Machine-learning estimates, not calculations

Formula; Method; Remark; Work of separation [J/m²]
F-43m ThNiSn(110)/P-3m1 MgCl2(0001); ML-r2SCAN+rVV10; -; 0.34
Pnma GeSe(100) on P-3m1 SnSe2(0001); ML-r2SCAN+rVV10; -; 0.34
Rh(111) on B-ended VB2(0001) (aluminium diboride structure); ML-r2SCAN+rVV10; this method has passed no lab check, and failed one on pairs that react; 4.99
Fm-3m TbAs(100)/Fddd InOF(101); ML-r2SCAN+rVV10; this method failed a lab check: work of separation; 1.45